Within ML-r²SCAN+rVV10, amorphous As23Sb13Ta41Se23 (remark: a learned potential made the glass) is found to have a density ρ of 9.49 g/cc.
Within ML-r²SCAN+rVV10, amorphous 39HfO2–34SrO–27WO3 (mol%) (remark: a learned potential made the glass) is found to have a density ρ of 6.67 g/cc.
amorphous 41SiO2–28SnO2–16TiO2–15ZnO (mol%) was studied in ML-r²SCAN+rVV10 (remark: a learned potential made the glass), where its density ρ equals 4.10 g/cc.
Within ML-r²SCAN+rVV10, amorphous Si0.68B0.17La0.15O0.92N0.613 (remark: a learned potential made the glass) is found to have a density ρ of 3.28 g/cc.
amorphous Ti58Nb42 was studied in ML-DFT (r2SCAN) (remark: a learned potential made the glass), where its density ρ equals 6.24 g/cc.
Within ML-r²SCAN+rVV10, amorphous Sb25W11Se53S11 (remark: a learned potential made the glass) is found to have a density ρ of 5.21 g/cc.
amorphous Lu0.44Si0.37B0.19O0.808N0.585 was studied in ML-r²SCAN+rVV10 (remark: a learned potential made the glass), where its density ρ equals 5.96 g/cc.
amorphous Ge40Sb20Si40 was studied in ML-r²SCAN+rVV10 (remark: a learned potential made the glass), where its density ρ equals 4.72 g/cc.